Machine-learning estimates for known or invented materials (not simulated directly)

At the ML-DFT-r2SCAN level, Ba4MgAu (P-1) shows a phonon-limited resistivity at 300 K of 138 μΩ cm.
At the ML-BEEF-vdW, on RPBE's structures level, the (110) surface of BeGeP2 (I-42d) shows an adsorption energy of CO by BEEF-vdW of -0.6 eV.